Machine-learning estimates, not calculations

ML-predicted r²SCAN+rVV10 gives R-3m CdCN2(01-12) on Fm-3m MgS(100) an ideal work of separation (W_sep) of 0.5 J m⁻².

ML-predicted r²SCAN+rVV10 predicts that Pd₃Sn (111) (Pm3̄m) grown on BiOI (001) (P4/nmm) (remark: this method failed a lab check: work of separation) has an ideal work of separation (W_sep) of 0.5 J m⁻².